Output of a DFT surrogate for possibly hypothetical materials

Q: What does ML-r2SCAN give for the (10-11) surface of Sr6YRh(BO3)6 (R-3) (from the bulk band edges)?
A: The ionization potential is 5.36 eV.

Task: estimate the ML-HSE06 result for a (0 1 0) slab of Zn₂LiBO₄ (Pc) (from the bulk band edges).
Answer: ionization potential 7.26 eV

Task: estimate the ML-HSE06 result for a (112̄0) slab of Zn₇BaTe₄Se₄ (R3m) (from the bulk band edges).
Answer: ionization potential 5.20 eV

Q: What does ML-HSE06 give for a (112̄0) slab of Ca₃SrTe₄ (P6₃mc) (from the bulk band edges)?
A: The ionization potential is 4.83 eV.

Task: estimate the ML-r2SCAN+rVV10 result for a (112̄0) slab of GaFeLa₃S₇ (P6₃) (from the bulk band edges).
Answer: ionization potential 3.52 eV

Q: What does ML-r2SCAN+rVV10 give for a (0 0 1) slab of ZrWSe₄ (Cmm2) (from the bulk band edges)?
A: The ionization potential is 5.35 eV.

Q: What does ML-r2SCAN give for the (001) surface of RbSO3F (P21/c) (from the bulk band edges)?
A: The ionization potential is 7.49 eV.

Task: estimate the ML-r2SCAN result for the (100) surface of SnS2 (P21/m) (from the bulk band edges).
Answer: ionization potential 6.54 eV

Task: estimate the ML-r2SCAN+rVV10 result for a (0 0 1) slab of Al₂GeSe (I4̄2d) (from the bulk band edges).
Answer: ionization potential 5.60 eV

Task: estimate the ML-r2SCAN result for a (1 1 2̄) slab of IrPtMg₂O₆ (C2/m) (from the bulk band edges).
Answer: ionization potential 5.66 eV

Q: What does ML-r2SCAN give for a (1 0 1) slab of NbSmO₄ (I4₁/a) (from the bulk band edges) (remark: 4f levels left out)?
A: The ionization potential is 5.80 eV.

Task: estimate the ML-HSE06 result for the (001) surface of K2ZnGeSe4 (I-42m) (from the bulk band edges).
Answer: ionization potential 4.58 eV

Q: What does ML-r2SCAN+rVV10 give for a (0001) slab of Cd₂PbCs₃Cl₉ (P3̄m1) (from the bulk band edges)?
A: The ionization potential is 5.80 eV.

Q: What does ML-r2SCAN+rVV10 give for a (1 0 1) slab of Rh₂BiLuSe₆ (Cm) (from the bulk band edges)?
A: The ionization potential is 5.16 eV.

Task: estimate the ML-HSE06 result for a (1 0 1) slab of BeNa₂Se₂ (Ibam) (from the bulk band edges).
Answer: ionization potential 5.19 eV

Q: What does ML-HSE06 give for a (101̄4) slab of FeCaOTe (R3̄m) (from the bulk band edges)?
A: The ionization potential is 4.60 eV.

Task: estimate the ML-r2SCAN+rVV10 result for a (011̄5) slab of CaBaTe₂ (R3̄m) (from the bulk band edges).
Answer: ionization potential 4.53 eV

Task: estimate the ML-HSE06 result for a (1 0 0) slab of La₄N₂O₃ (Pnnm) (from the bulk band edges).
Answer: ionization potential 3.72 eV

Q: What does ML-r2SCAN give for the (010) surface of La3AsO3 (C2/m) (from the bulk band edges)?
A: The ionization potential is 2.60 eV.

Q: What does ML-HSE06 give for a (2 0 1̄) slab of Bi₂Te₃ (C2/m) (from the bulk band edges)?
A: The ionization potential is 5.20 eV.

Task: estimate the ML-r2SCAN+U result for the (010) surface of GeV2O4F2 (Pnma) (from the bulk band edges).
Answer: ionization potential 6.59 eV

Q: What does ML-r2SCAN give for the (010) surface of Mg2ZrS4 (Cmcm) (from the bulk band edges)?
A: The ionization potential is 6.26 eV.

Task: estimate the ML-r2SCAN result for the (100) surface of Sr2ZnTeO6 (Fm-3m) (from the bulk band edges).
Answer: ionization potential 4.70 eV

Q: What does ML-r2SCAN give for the (001) surface of Cs6VTe2S5 (C2/m) (from the bulk band edges)?
A: The ionization potential is 3.13 eV.

Q: What does ML-r2SCAN give for a (1 3 0) slab of Zr₂PbBaO₆ (Pmc2₁) (from the bulk band edges)?
A: The ionization potential is 5.27 eV.

Task: estimate the ML-r2SCAN+U result for the (10-11) surface of Sc2O3 (R-3c) (from the bulk band edges).
Answer: ionization potential 6.81 eV

Q: What does ML-HSE06 give for a (0 2 1) slab of Rh₄Bi₂O₉ (Pbam) (from the bulk band edges)?
A: The ionization potential is 5.39 eV.

Q: What does ML-r2SCAN+rVV10 give for a (0 1 0) slab of GdI₃ (Cmcm) (from the bulk band edges)?
A: The ionization potential is 6.23 eV.

Task: estimate the ML-HSE06 result for a (0 0 1) slab of MnCs₂Cl₄ (I4/mmm) (from the bulk band edges).
Answer: ionization potential 5.92 eV

Task: estimate the ML-HSE06 result for a (1̄ 1 1) slab of InAl₃GeO₈ (P1̄) (from the bulk band edges).
Answer: ionization potential 8.69 eV

Q: What does ML-r2SCAN give for a (112̄0) slab of Sc₂CF₂ (P3̄m1) (from the bulk band edges)?
A: The ionization potential is 4.04 eV.

Task: estimate the ML-HSE06 result for a (101̄2) slab of Cs₂GeS₃ (P3̄m1) (from the bulk band edges).
Answer: ionization potential 5.16 eV